## P213 CoSi(100) on P63/mmc MoS2(0001)
ML-r²SCAN+rVV10 with HSE06 band edges results
remark: this method failed a lab check
Schottky barrier height for electrons: 0.52 eV